According to ML-DFT-r2SCAN, Y3Cu2 (space group P4/mbm) has a plasma frequency of 2.5 eV.

According to ML-DFT-r2SCAN, amorphous Co31Fe20Ti20Nb29 (remark: a learned potential made the glass) has an energy of formation of 0.0 eV per atom.

At the ML-r2SCAN+rVV10 level, Ac6AgSn5TeSe3 (space group Immm) shows a plasma frequency of 2.5 eV.

At the ML-r2SCAN with HSE06 band edges level, the O(F) defect in BaAl(LaO3)F2 (space group P-62c) (remark: further charges may be stable) shows a transition level ε(0/-1) measured from the VBM of 1.5 eV.

At the ML-DFT-r2SCAN level, LiCaYMg3N4(1-10) surface (space group P1) shows a surface energy of 1.2 J/m^2.

At the ML-DFT-r2SCAN level, NbCu6Al6 (space group Immm) shows a K0 of 144 GPa.

According to ML-DFT-HSE06, amorphous As46Al40Y14 oxide (remark: a learned potential made the glass) has an estimated gap with tail states of 4.9 eV.

According to ML-DFT-r2SCAN, Sc/Ca site exchange in Ca6Sc7O16 (space group I-43d) (charge: 0) has a close anti-site pair energy of 0.7 eV.

At the ML-DFT-r2SCAN level, CaSi(SO4)3 (space group R3c) shows an effective mass of electrons of 0.6 m_0.

According to ML-RPBE, Zr4C5(001) surface (space group I4/m) has a RPBE Ead(OH) of -0.6 eV.

According to ML-DD-RSH-CAM with spin-orbit coupling, Er3CrS6 (space group Pnnm) (remark: 4f levels left out) has an estimated electronic band gap of 1.4 eV.

According to ML-r2SCAN+rVV10, Zn3CdSe3S (space group P1) has an average linear thermal expansivity at T = 300 K of 7 ppm/°C.

According to ML-DFT-r2SCAN, the (100) surface of Zr3AlN (space group Cmcm) has a work function Φ of 3.3 eV.

According to ML-r2SCAN+rVV10, KBi6TeMo2O16 (space group Fm-3m) has a formation enthalpy of -1.6 eV per atom.

According to ML-r2SCAN+rVV10, P63/mmc Ru2B3(10-10) on R-3 Y6WO12(11-20) (remark: this method failed a lab check) has an ideal work of separation (W_sep) of 1.6 J/m^2.

At the ML-DFT-r2SCAN level, CaMgRh2O5 (space group Pnnm) shows a hole effective mass of 4 m_0.